tetragonal Ta4W2Zr3 (101) (No. 139) by ML-r2SCAN → surface formation energy 2.44 J/m²
cubic VMg (111) (No. 221) by ML-r2SCAN → surface formation energy 1.39 J/m²
monoclinic C4H8Br2N4 (001) (No. 14) by ML-r2SCAN → surface formation energy 0.11 J/m²
tetragonal Sm2Ru5Ga9 (103) (No. 139) by ML-r2SCAN → surface formation energy 1.68 J/m²
hexagonal Hf3Al (10-10) (No. 194) by ML-r2SCAN → surface formation energy 2.03 J/m²
orthorhombic TaW2 (001) (No. 69) by ML-r2SCAN → surface formation energy 3.23 J/m²
orthorhombic CsLiLa2O4 (101) (No. 63) by ML-r2SCAN → surface formation energy 0.59 J/m²
hexagonal CaAl4Ni (11-21) (No. 187) by ML-r2SCAN → surface formation energy 1.14 J/m²
Cu7Al (I4/mmm), (102) surface by ML-r2SCAN → surface formation energy 1.72 J/m²
cubic CaMg12Cd3Se16 (321) (No. 217) by ML-r2SCAN → surface formation energy 0.65 J/m²
rhombohedral SrNi4As2 (11-29) (No. 166) by ML-r2SCAN → surface formation energy 1.09 J/m²
Ru2MgB (P63/mmc), (20-21) surface by ML-r2SCAN → surface formation energy 1.99 J/m²